Estimated by a model fitted to DFT

compound, symmetry, case, functional, binding energy (positive if they attract) (between neutral defects) [eV]
wurtzite zinc(II) oxide, "P6_3mc, no. 186", zinc-site silver complexed with zinc-site strontium, ML-DFT-HSE06, 0.1